Estimated by a model fitted to DFT

rhombohedral CuFeO2 (01-12)/tetragonal InGaAs2 (100) [zincblende (110)] stack by ML-predicted r²SCAN+rVV10 => work of separation 0.65 J/m²
half-Heusler NbFeSb (110)/rhombohedral Ba2NF (10-14) stack by ML-predicted r²SCAN+rVV10 => work of separation 1.49 J/m²
tetragonal YSi2 (001)/tetragonal K2MgH4 (001) stack by ML-predicted r²SCAN+rVV10 (remark: this method failed a lab check: work of separation) => work of separation 0.46 J/m²
tetragonal YSi2 (001)/cubic GaP (110) stack by ML-predicted r²SCAN+rVV10 (remark: this method failed a lab check: work of separation) => work of separation 1.06 J/m²